Q: What does ML-r²SCAN+U give for CrLi2F6 (space group P4_2/mnm, #136)?
A: The splitting between the top valence band and the next same-spin band is 0.000 eV.

Q: What does ML-r²SCAN+U give for Li4SbMnO6 (space group P2_1/c, #14)?
A: The splitting between the top valence band and the next same-spin band is 0.383 eV.